Approximate values from a learned model for real and hypothetical materials (not calculations).

We ran ML-r²SCAN on SrY2O4 [Cmcm] and found that its below-bandgap Fresnel reflectance is 0.11.